Learned estimates of DFT results:

With ML-r²SCAN+rVV10, we obtain for Ga2Ge4O12 in P-1, #2 a B0 of 66 GPa.

Calculations on a tetragonal TiAl (101)/cubic NbRuSb (110) stack with ML-r²SCAN+rVV10 (remark: this method failed a lab check) yield an interface separation energy of 3.33 J m-2.